Neural-network predictions for materials that may not exist.

We ran ML-r2SCAN with HSE06 band edges on C on N's site in Sr3InN3 (P4/mmm) (remark: further charges may be stable) and found that its transition level above valence band (0/-1) is 0.84 eV.
We ran ML-hybrid DFT (HSE06) on the Nb_{W} defect in orthorhombic Mg3WN4 (No. 31) (remark: further charges may be stable) and found that its transition level above valence band (0/-1) is 0.73 eV.
We ran ML-r2SCAN with HSE06 band edges on the Co_{P} defect in tetragonal Zn2GeSiP4 (No. 82) (remark: further charges may be stable) and found that its transition level above valence band (0/-1) is 0.85 eV.
We ran ML-r2SCAN with HSE06 band edges on Te on O's site in Ca3Nb6O11 (P-3m1) (remark: further charges may be stable) and found that its transition level above valence band (0/-1) is 1.27 eV.
We ran ML-r2SCAN with HSE06 band edges on the C_{Ge} defect in cubic Ba2Ge (No. 225) (remark: further charges may be stable) and found that its transition level above valence band (0/-1) is 0.54 eV.
We ran ML-r2SCAN with HSE06 band edges on the Si_{i} defect in monoclinic cesium monosilicide (No. 15) (remark: further charges may be stable) and found that its transition level above valence band (0/-1) is 1.46 eV.
When the H_{i} defect in monoclinic SrTaH7 (No. 11) is calculated with ML-hybrid DFT (HSE06) (remark: further charges may be stable), the transition level above valence band (0/-1) is 2.25 eV.
We ran ML-r2SCAN+rVV10 with HSE06 band edges on Ni on Zn's site in Ag2ZnSnTe4 (I-4) (remark: further charges may be stable) and found that its transition level above valence band (0/-1) is 0.63 eV.
We ran ML-hybrid DFT (HSE06) on a vanadium-on-lithium antisite defect in orthorhombic RbLi2VS4 (No. 40) (remark: further charges may be stable) and found that its transition level above valence band (0/-1) is 2.62 eV.
When the C_{Bi} defect in trigonal BaMg2Bi2 (No. 164) is calculated with ML-hybrid DFT (HSE06) (remark: further charges may be stable), the transition level above valence band (0/-1) is 0.08 eV.
When the S_{F} defect in rhombohedral Na3Ag3W2O6F6 (No. 148) is calculated with ML-DD-RSH-CAM (remark: further charges may be stable), the transition level above valence band (0/-1) is 2.78 eV.
We ran ML-hybrid DFT (HSE06) on the Hf_{In} defect in tetragonal InAlN2 (No. 122) (remark: further charges may be stable) and found that its transition level above valence band (0/-1) is 3.09 eV.